{"compound": "LaFe5W4Sb2O24", "space_group": "P2", "method": "ML-r2SCAN", "electronic permittivity by r2SCAN": 6.1}
{"compound": "SrMg3In2SiP6", "space_group": "P1", "method": "ML-r2SCAN", "electronic permittivity by r2SCAN": 8}
{"compound": "Bi2Mn3O9", "space_group": "I23", "method": "ML-r²SCAN+U and HSE06", "electronic permittivity": 7.0}
{"compound": "K2Zn2PdO4", "space_group": "Pbam", "method": "ML-HSE06", "electronic permittivity": 3.5}
{"compound": "Ba3SrTa2O9", "space_group": "P-3m1", "method": "ML-HSE06", "electronic permittivity": 3.9}
{"compound": "V4CoBiSe8", "space_group": "C2/m", "method": "ML-r2SCAN", "electronic permittivity": 17}
{"compound": "YCu5O4", "space_group": "C2/c", "method": "ML-HSE06", "electronic permittivity": 5.2}
{"compound": "Ca4NpN5", "space_group": "I4/m", "method": "ML-HSE06", "electronic permittivity": 6.0}
{"compound": "Ca3ReH7", "space_group": "P2/c", "method": "ML-HSE06", "electronic permittivity": 4.7}
{"compound": "NaAl3Se5", "space_group": "Pna2_1", "method": "ML-r2SCAN", "electronic permittivity by r2SCAN": 4.8}
{"compound": "RbGaGe4Se10", "space_group": "I-4", "method": "ML-r2SCAN", "electronic permittivity by r2SCAN": 4.9}
{"compound": "YSbGe2As8Te6", "space_group": "P3", "method": "ML-r2SCAN", "electronic permittivity by r2SCAN": 12}